Approximate values: calculated results with some random noise added.

Method: approximate HSE06 hybrid DFT; property: E_m along [0 1 0]; structure: migration of the H interstitial in aluminum(III) oxide (Al2O3) (C2/m, monoclinic, θ-phase, 1- charge state); value: 1.4 eV.
The predicted binding energy E_b (positive if bound) for neutral defects for O_i-F_O in hafnium(IV) oxide (HfO2) (Pca21, orthorhombic) (remark: the host may rearrange around F_O–O_i(0)), using approximate HSE06 hybrid DFT, is about 3.34 eV.
The approximate HSE06 with spin–orbit coupling result for the E_seg (bulk → site) of a substitutional antimony impurity at the amorphous-Ti0.50Si0.50-on-Si contact (sample 15, atomic plane 2, Si site 4, first shell of 1 Ti and 4 Si) is about -0.70 eV.
For scandium substituted for gallium or indium at the interface between In0.25Ga0.75As and the GaAs(001) substrate (incorporated dose: 0.78x10^14 at/cm2), the band offset shift (In0.25Ga0.75As − GaAs) expected from approximate r2SCAN meta-GGA is about 0.0 eV.
The table lists the approximate HSE06 hybrid DFT E_c − ε(3+/2+) for Si_Y-Si_Y in cubic yttrium sesquioxide (Ia-3, cubic) as 5.1 eV.
Entry for I41/amd In2S3(001) with an I4/mmm Gd2BiO2(001) overlayer (remark: this method failed a lab check: a barrier's change between two metals on one substrate; 4f levels left out): approximate r2SCAN+rVV10 with HSE06 band edges electron Schottky barrier = about 0.0 eV.
For the ΔE_m for migration in the (0 0 1) plane of migration of the Ar interstitial in GaInAs2 (P-4m2, tetragonal, ordered zinc-blende, neutral charge state) (remark: In r2SCAN, at the highest saddle, a mostly filled level lies 0.19 eV above the host's conduction edge, so with that method's gap the defect may not hold this charge there), approximate r2SCAN meta-GGA yields about 1.14 eV.
Based on approximate r2SCAN+rVV10 with HSE06 band edges, the VBO (bottom layer relative to the top layer) for 1L-LaOCl/1L-PbI2 (remark: this method failed a lab check: barrier for holes) is estimated at about 2.13 eV.
With approximate HSE06 hybrid DFT, the binding energy E_b (positive if bound) for neutral defects for V_In-Si_In in bixbyite diindium trioxide (Ia-3, cubic) is about 2.0 eV.
Result for O_i-Si_N in beta-trisilicon tetranitride (P63/m, hexagonal) (remark: Si_N–O_i can rearrange into a lower defect; the host may rearrange around O_i(-2)), approximate HSE06 hybrid DFT level, binding energy E_b (positive if bound) for Fermi level at the conduction band minimum: about 0.02 eV.
According to approximate HSE06 hybrid DFT, the metastable ε(2-/3-) − E_v for Ba on Hf's site next to interstitial H in monoclinic HfO2 (P21/c) equals about 2.3 eV.
Property: relative energy of the most stable configuration found at 4.44 Å separation (q = 0, closest pair set to zero); system: F on S's site next to P on S's site in 2H-MoS2 (P63/mmc); approximate r2SCAN meta-GGA value: -0.21 eV.
Note that the approximate r2SCAN+rVV10 work of separation for Fm-3m GeTe(110) on Fd-3m Bi2Sn2O7(110) is 0.69 J/m2.
